Surrogate-model predictions

| Formula | Method | Remark | Work of separation [J/m^2] |
|---|---|---|---|
| NaTl-type LiGa(111) grown on rhombohedral MgTiO3(0001) | ML-r²SCAN+rVV10 | this method failed a lab check: work of separation | 1.4 |
| hexagonal MoN(11-20) grown on orthorhombic SrZnO2(001) | ML-r²SCAN+rVV10 | this method failed a lab check: work of separation | 2 |
| rhombohedral LaAlO3(10-14) grown on pyrochlore Ca2Ta2O7(110) | ML-r²SCAN+rVV10 | - | 1 |
| hexagonal VP(10-10) grown on tetragonal ScVO4(110) | ML-r²SCAN+rVV10 | this method failed a lab check: work of separation | 1 |
| Pnma SnSe(100) on R-3m RbSmS2(11-20) | ML-r²SCAN+rVV10 | - | 0.5 |
| tetragonal Co2B(211) grown on tetragonal ZrSiSe(001) | ML-r²SCAN+rVV10 | - | 1.2 |
| tetragonal Zr5Te4(100) grown on cubic CsPbCl3(110) | ML-r²SCAN+rVV10 | this method failed a lab check: work of separation | 0.5 |
| VC(110) with a Ca(111) overlayer | ML-r²SCAN+rVV10 | this method has passed no lab check, and failed one on pairs that react | 3.2 |
| D8m V5Si3(110) grown on trigonal GaPO4(10-12) | ML-r²SCAN+rVV10 | this method failed a lab check: work of separation | 2.7 |
| Pm-3n Nb3Au(110) on Cmcm ZrSi(010) | ML-r²SCAN+rVV10 | - | 3.8 |
| orthorhombic HfSi(001) grown on fluorite-type HgF2(111) | ML-r²SCAN+rVV10 | this method failed a lab check: work of separation | 3.9 |
| CeO2(110) with an AgMg(110) overlayer | ML-r²SCAN+rVV10 | this method failed a lab check: a work of adhesion's change between two substrates | 1.6 |
| monoclinic TaSb2(001) grown on tetragonal Ga2AsP(001) [zincblende (100)] | ML-r²SCAN+rVV10 | this method failed a lab check: work of separation | 2 |
| orthorhombic Ba2ZnAs2(010) grown on cubic BaSe(100) | ML-r²SCAN+rVV10 | - | 0.8 |
| P-3m1 TiSe2(0001) on C2/m MgV2O6(001) | ML-r²SCAN+rVV10 | this method failed a lab check: work of separation | 0.2 |
| B-terminated MoB2(0001) with a W(110) overlayer | ML-r²SCAN+rVV10 | this method has passed no lab check, and failed one on pairs that react | 5.2 |
| cubic Co2MnSi(110) grown on trigonal Ni2In3(01-11) | ML-r²SCAN+rVV10 | - | 2.5 |
| C15 LuIr2(111) grown on monoclinic TaSb2(001) | ML-r²SCAN+rVV10 | - | 4 |
| P4/nmm AgLaOS(001) on R-3m Al4C3(0001) | ML-r²SCAN+rVV10 | - | 1.3 |
| cubic LaPd3(100) grown on tetragonal V3B2(201) | ML-r²SCAN+rVV10 | - | 3.9 |
| P3121 BeF2(01-11) on F-43m GaAs(110) | ML-r²SCAN+rVV10 | - | 0.4 |
| orthorhombic Ta5B6(111) grown on hexagonal Co(0001) | ML-r²SCAN+rVV10 | - | 4 |
| hexagonal WC(11-20) grown on β-W(110) | ML-r²SCAN+rVV10 | - | 5.7 |
| α-Pt2Si(112) grown on hexagonal VB2(10-11) | ML-r²SCAN+rVV10 | - | 2.9 |
| α-W(110) grown on tetragonal Ni2B(110) | ML-r²SCAN+rVV10 | - | 5.2 |
| P63/mmc Ti(10-10) on Fm-3m HgPo(110) | ML-r²SCAN+rVV10 | - | 2.9 |
| pyrite-type PdSb2(111) grown on hexagonal Ta3AlC2(0001) | ML-r²SCAN+rVV10 | - | 3.2 |
| corundum-type In2O3(11−20) with a Ba(110) overlayer | ML-r²SCAN+rVV10 | this method failed a lab check: a work of adhesion's change between two substrates | 2.3 |
| tetragonal TiAl3(001) grown on rhombohedral KLaO2(0001) | ML-r²SCAN+rVV10 | this method failed a lab check: work of separation | 0.6 |
| hexagonal Pt2Si3(0001) grown on bcc V(110) | ML-r²SCAN+rVV10 | - | 4.2 |
| B2 VTc(100) grown on tetragonal Hf3Ge(100) | ML-r²SCAN+rVV10 | - | 5 |
| orthorhombic MoP2(111) grown on hexagonal Re(10-10) | ML-r²SCAN+rVV10 | - | 4.1 |